Surrogate-model predictions

compound; method; remark; work of separation W_sep [J m-2]
Ru(10-11) [P6_3/mmc]/V2AlC(0001) [P6_3/mmc] stack; ML-predicted r2SCAN+rVV10; -; 6.33
Ta5Si3(110) [I4/mcm]/Ca3BiN(110) [Pm-3m] stack; ML-predicted r2SCAN+rVV10; this method failed a lab check: work of separation; 2.12